Pm incorporated on the Sr sublattice (Pm(Sr)) in Sr3Mg2Ag2As4 in P-3m1 (under the most favorable growth conditions for the defect) was studied in ML-r2SCAN with HSE06 band edges (remark: further charges may be stable), where its defect formation energy at the valence band maximum (q = -1) equals 2.40 eV.
Within ML-DFT-r2SCAN, LaAu3Si4 in P4/mmm is found to have a density of 9.2 g/cm^3.